# Estimates from a network trained on simulations for materials that may not exist

* silver indium tungsten oxide (AgInW2O8) (No. 13), N_O: ML-r2SCAN with HSE06 band edges (remark: further charges may be stable) transition level below conduction band (0/-1) 2.7 eV